Rough figures, taken from calculations and perturbed at random

θ-aluminum(III) oxide, complex formed by Hf replacing Al and F replacing O; approximate HSE06; binding energy of the complex (positive = bound) for F_O⁺ + Hf_Al⁺ → (F_O-Hf_Al)²⁺ -0.83 eV